Values estimated by a neural network (not calculations)

La6CoAl5 (Cmmm) | ML-r²SCAN | bulk modulus: 51.6 GPa
ordered Hf0.25Zr0.75C2O (Pm) | ML-r²SCAN | resistivity at 300 K: 26.0 μΩ cm
Se3Pb2As4 (P21/c) | ML-r²SCAN | formation energy: -0.28 eV per atom
monolayer Sb2Te3/Mo(110) | ML-r2SCAN+rVV10 with HSE06 band edges (remark: this method failed a lab check) | electron barrier: -0.27 eV
amorphous GaGeS (atomic ratio Ga:Ge:S = 6:22:72) | ML-HSE06 (remark: a learned potential made the glass) | estimated gap without tail states: 2.91 eV
KLuAs2S6 (P-1) | ML-HSE06 | electronic permittivity: 4.94
amorphous GeAsSeS (atomic ratio Ge:As:Se:S = 13:29:17:41) | ML-r2SCAN+D3 (remark: a learned potential made the glass) | estimated gap without tail states: 2.02 eV
YAgTiO4 (001) (P4/nmm), from the bulk band edges | ML-HSE06 | ionization potential: 6.42 eV